# Values estimated by a neural network for possibly hypothetical materials

[ML-DFT (r2SCAN)] Zr5Pb3Bi in P63/mcm: electronic density of states at the Fermi level N(EF) = 0.418 per eV per atom